ML-r2SCAN predicts that AgYZnZr [F-43m] has a unscreened plasma energy of free electrons of 3.3 eV. ML-r2SCAN+rVV10 predicts that Y6Si2SnSe3 [C2/m] has a unscreened plasma energy of free electrons of 2.2 eV. ML-r2SCAN gives CoPt2 [I4_1/amd] a unscreened plasma energy of free electrons of 5.0 eV. ML-r2SCAN gives Au4InIr5 [P4/mmm] a unscreened plasma energy of free electrons of 5.5 eV. ML-r2SCAN predicts that IrLa5Lu5Pd7Sb4 [I4mm] has a unscreened plasma energy of free electrons of 2.5 eV. ML-r2SCAN gives Nb6SbSn [Pm-3] a unscreened plasma energy of free electrons of 3.0 eV. ML-r2SCAN+rVV10 predicts that AsSSn3Te [P2_1/m] has a unscreened plasma energy of free electrons of 3.1 eV. ML-r2SCAN predicts that C2In2Nb3Ti [P3m1] has a unscreened plasma energy of free electrons of 3.3 eV. ML-r2SCAN gives Au4Hf3 [C2/m] a unscreened plasma energy of free electrons of 3.2 eV. ML-r2SCAN gives CdGe7BIr8Au7 [F-43m] a unscreened plasma energy of free electrons of 3.2 eV. ML-r2SCAN gives Pt5Th [F-43m] a unscreened plasma energy of free electrons of 3.6 eV. ML-r2SCAN predicts that Ba2Ga4Sc3Si [P-4m2] has a unscreened plasma energy of free electrons of 2.5 eV. ML-r2SCAN predicts that Ca2NiPt3Sn4 [P-4m2] has a unscreened plasma energy of free electrons of 4.7 eV. ML-r2SCAN predicts that Mn4Pt5Ru [P4/mmm] has a unscreened plasma energy of free electrons of 3.8 eV. ML-r2SCAN predicts that BBa2Li6Si [R-3m] has a unscreened plasma energy of free electrons of 2.2 eV. ML-r2SCAN gives Mg8RuY2 [Immm] a unscreened plasma energy of free electrons of 3.6 eV. ML-r2SCAN gives AuIn8Pd2 [C2/m] a unscreened plasma energy of free electrons of 5.9 eV. ML-r2SCAN+rVV10 predicts that Bi2RuSn4 [C2/m] has a unscreened plasma energy of free electrons of 3.7 eV. ML-r2SCAN predicts that BiDy2N2 [I4/mmm] has a unscreened plasma energy of free electrons of 4.7 eV. ML-r2SCAN gives Y2CuAu3 [P4mm] a unscreened plasma energy of free electrons of 4.6 eV. ML-r2SCAN gives Ga2Se2Zr5 [Cmce] a unscreened plasma energy of free electrons of 1.8 eV. ML-r2SCAN predicts that Ag3Ge3Rh [P6_3/m] has a unscreened plasma energy of free electrons of 4.1 eV. ML-r2SCAN gives Ba2NiAs3 [Fmmm] a unscreened plasma energy of free electrons of 2.5 eV. ML-r2SCAN predicts that Hf2BaP [R-3m] has a unscreened plasma energy of free electrons of 3.0 eV. ML-r2SCAN gives GaNSc2Ti [P4/mmm] a unscreened plasma energy of free electrons of 2.8 eV. ML-r2SCAN predicts that In3Sn8Y [R3m] has a unscreened plasma energy of free electrons of 4.6 eV. ML-r2SCAN predicts that AuIr3La4 [Pmm2] has a unscreened plasma energy of free electrons of 3.9 eV. ML-r2SCAN gives FePd3Zn2 [P4/mbm] a unscreened plasma energy of free electrons of 5.5 eV. ML-r2SCAN gives O2PY3 [P-3m1] a unscreened plasma energy of free electrons of 4.1 eV. ML-r2SCAN gives Cu9GeMn2 [P4/mmm] a unscreened plasma energy of free electrons of 5.3 eV. ML-r2SCAN gives LaMgPd2Si2 [P-1] a unscreened plasma energy of free electrons of 4.1 eV. ML-r2SCAN predicts that Ba24Mg3InNi2Pd6 [R3m] has a unscreened plasma energy of free electrons of 1.3 eV.